According to ML-r²SCAN+rVV10, 1L-ZrNCl/In (001) has a unrelaxed work of separation of 0.29 J/m².